According to ML-r2SCAN meta-GGA, GaY₄AsSe₂ (space group P2/m, no. 10) has a bare plasma frequency ω_pl of 2.34 eV.

At the ML-r2SCAN meta-GGA level, CoIr₆Sb (space group Pmm2, no. 25) shows a bare plasma frequency ω_pl of 3.22 eV.

According to ML-r2SCAN meta-GGA, AlInSr₂ (space group P4/mmm, no. 123) has a bare plasma frequency ω_pl of 5.05 eV.

At the ML-r2SCAN meta-GGA level, Al₅Pt₂Sr (space group Immm, no. 71) shows a bare plasma frequency ω_pl of 4.91 eV.

According to ML-r2SCAN meta-GGA, Mn3Zn2Ag3Pd8 (space group Pmm2) has a bare plasma frequency ω_pl of 4.35 eV.

According to ML-r2SCAN meta-GGA, SrCa3Y4Ni4 (space group P-62m) has a bare plasma frequency ω_pl of 2.21 eV.

At the ML-r2SCAN meta-GGA level, Ga₂Hf₉C₆ (space group P3̄1m, no. 162) shows a bare plasma frequency ω_pl of 3.21 eV.

At the ML-r2SCAN meta-GGA level, BaSrTeNbO₆ (space group F4̄3m, no. 216) shows a bare plasma frequency ω_pl of 2.91 eV.

At the ML-r2SCAN meta-GGA level, Co₉NiV₂ (space group P4/mmm, no. 123) shows a bare plasma frequency ω_pl of 3.68 eV.

At the ML-r2SCAN meta-GGA level, AlSc₉Te₂ (space group P6̄m2, no. 187) shows a bare plasma frequency ω_pl of 1.96 eV.

At the ML-r2SCAN meta-GGA level, Rh₆ZrSc (space group P4/mmm, no. 123) shows a bare plasma frequency ω_pl of 5.52 eV.

According to ML-r2SCAN meta-GGA, Au₃Nb₂Sc₄C₃ (space group C2/c, no. 15) has a bare plasma frequency ω_pl of 2.56 eV.